* cubic H₉NS₃ (space group No. 221): ML-r2SCAN electron band mass 0.54 mₑ
* orthorhombic Au₅Rh₈IrHg₅Ag (space group No. 57): ML-r2SCAN plasma frequency 3.61 eV
* tetragonal LaEuGe (space group No. 139): ML-r2SCAN electron-phonon resistivity at 300 K 117 uOhm cm
* crystalline W₃ScN₄ gate electrode on a-Al₂O₃, with 4.5 O/nm² at the interface: ML-r2SCAN (remark: a learned potential made the glass) rigid work of separation 3.76 J/m²
* tetragonal Mg₉SrK₁₇OF₃₅ (space group No. 107): ML-HSE06 estimated band gap 4.92 eV
* amorphous Sb50Te36Se14: ML-HSE06 (remark: a learned potential made the glass) estimated band gap E_g excluding band-tail states 1.25 eV
* Rh5AgSn2 (space group C2/m): ML-r2SCAN estimated band gap 0.00 eV
* GaSe monolayer in contact with Td-WTe₂: ML-r²SCAN+rVV10 unrelaxed W_sep 0.23 J/m²
* Al(111) deposited on TaN-terminated ε-Fe2N-type Ta₂N(1̄21̄1): ML-r²SCAN+rVV10 (remark: this method failed a lab check) ideal work of separation 3.12 J/m²
* glassy LaSiAlOx (La:Si:Al = 45:40:15): ML-r²SCAN+rVV10 (remark: a learned potential made the glass) formation energy per atom (E_form) -3.43 eV atom⁻¹
* triclinic CuC₁₀N₂H₆I₄Cl₂ (space group No. 2): ML-r²SCAN+rVV10 ΔH_f 0.02 eV atom⁻¹
* Ag₃Sn on top of SiGe(110): ML-r²SCAN with HSE06 band edges (remark: this method failed a lab check) n-type Schottky barrier height 0.81 eV
* P6/mmm VB₂(101̄1)/P2₁/c As₂Se₃(010): ML-r²SCAN+rVV10 with HSE06 band edges (remark: this method failed a lab check) n-type Schottky barrier height 1.04 eV
* amorphous Ag77Zr20B3 oxide: ML-r²SCAN+rVV10 (remark: a learned potential made the glass) formation energy per atom (E_form) -1.49 eV atom⁻¹
* amorphous Ta46Bi41Nb13 oxide: ML-r²SCAN with HSE06's shift (remark: a learned potential made the glass; this method failed a lab check) estimated band gap energy by the Tauc method 4.01 eV
* tetragonal Sn₂CdBeAs₄ (space group No. 82), substitutional Al impurity at the Be site (Al_{Be}): ML-HSE06 (remark: further charges may be stable) (+1/0) charge transition level above the VBM 0.84 eV
* PtTe₂ monolayer in contact with Td-WTe₂: ML-r²SCAN+rVV10 with HSE06 band edges (remark: this method failed a lab check) n-type Schottky barrier height 0.82 eV
* Na3AgTe3As2 (space group Cmc21): ML-r²SCAN+rVV10 shear modulus 11.0 GPa
* Pnma YAlO₃(001) grown on Pnma LaGaO₃(001), fit 4: ML-r²SCAN+rVV10 with HSE06 band edges valence band step from LaGaO₃ to YAlO₃ -0.05 eV
* hexagonal Cu₂Re₃W (space group No. 187): ML-r2SCAN intraband plasma energy at the r2SCAN level 4.85 eV
* orthorhombic Mo₃Ti₃B₄ (space group No. 38): ML-r2SCAN plasma frequency 3.81 eV
* tetragonal In₂Ca₂Ge₂O₉ (space group No. 76), substitutional Zr impurity at the Ca site (Zr_{Ca}): ML-r²SCAN with HSE06 band edges (remark: further charges may be stable) (+1/0) charge transition level above the VBM 4.00 eV
* CaV2(PO4)2 (space group C2/c): ML-r²SCAN+U estimated band gap 2.48 eV
* trigonal Ga₂GeSe₄ (space group No. 164): ML-r²SCAN+rVV10 shear modulus 19.3 GPa
* Ca3Tc2PdO11 (space group I4/m), (001) surface, from the bulk band edges: ML-HSE06 valence band maximum below the vacuum level 7.40 eV
* GaSb₀.₇₅As₀.₂₅–MgTe₀.₀₆₂₅S₀.₉₃₇₅ heterointerface, coherently strained to (001)-oriented GaAs₀.₇₅P₀.₂₅: ML-HSE06 + spin-orbit coupling (remark: this method failed a lab check) valence band step from MgS₀.₉₃₇₅Te₀.₀₆₂₅ to GaAs₀.₂₅Sb₀.₇₅ 2.54 eV
* Dy(OH)2Br (space group P21/m): ML-r²SCAN+rVV10 (remark: without LO-TO splitting) ω_max(Γ) 3775 cm⁻¹
* β-Al₁.₂₅In₀.₂₅Ga₀.₅O₃–β-Al₀.₅In₀.₂₅Ga₁.₂₅O₃ heterointerface, coherently strained to (2̄01)-oriented β-Al₁.₂₅In₀.₅Ga₀.₂₅O₃: an ML model of a dielectric-dependent hybrid + spin-orbit coupling (remark: this method failed a lab check) conduction band step from β-Al₁.₂₅In₀.₂₅Ga₀.₅O₃ to β-Al₀.₅In₀.₂₅Ga₁.₂₅O₃ -0.47 eV
* tetragonal Sn₁₆Zn₈Cd₇ZrSb₃₂ (space group No. 81): ML-r²SCAN+rVV10 incompressibility 46.8 GPa
* amorphous Zn44Sn28W28 oxide: ML-r2SCAN (remark: a learned potential made the glass) zero-frequency dielectric constant 13.7
* tetragonal Mo₂Nb₅S₃O₂₀F₁₅ (space group No. 139): ML-r²SCAN+rVV10 hole effective mass 6.5 mₑ
* Sb(0001) deposited on fluorite-type CaF₂(111): ML-r²SCAN+rVV10 (remark: this method failed a lab check) ideal work of separation 0.20 J/m²